{"formula": "Ir2CrAl", "sg": "I4/mmm", "xc": "ML-DFT (r2SCAN)", "cohesive energy (E_coh) [eV atom⁻¹]": 5.97}
{"formula": "KSc(SeO3)2", "sg": "#33", "xc": "ML-DFT (r2SCAN)", "cohesive energy (E_coh) [eV atom⁻¹]": 4.58}